This document contains no calculations or measurements, only machine-learned estimates of what each named method would give. Some random noise has been added.

The surrogate r2SCAN number for the work of separation (relaxed, with the impurity staying on whichever surface gives the lower energy) of CuAu(101) bonded to TaN(110) (rock salt structure) with B at an areal density of 11.0 nm^-2 in between (remark: not checked against measurements) is 2.1 J/m2.
This section concerns a film of Ru(0001) on BaO-ended cubic perovskite-type BaSnO3(001) with 1.2e15 O atoms per square centimetre at the interface (remark: this method failed a lab check: a work of adhesion's change between two substrates), whose relaxed work of separation (cost per unit area of detaching the film, with the impurity on the more favourable face) in surrogate r2SCAN+rVV10 is 0.3 J/m2.
Going by surrogate r2SCAN, the relaxed separation energy per unit area for an interface holding 2.7e14 atoms/cm² of Si between In(101) and Sr-ended cubic perovskite-type SrVO3(001) (remark: not checked against measurements) should be 0.74 J/m2.
If you need the relaxed separation work (lower of the values for leaving the impurity on the film or on the substrate) for In(101)/HfN(001) (rock salt structure) with 7.1 S atoms per square nanometre between film and substrate (remark: this method has passed no lab check, and failed one on pairs that react), surrogate r2SCAN+rVV10 gives about 1.1 J/m².
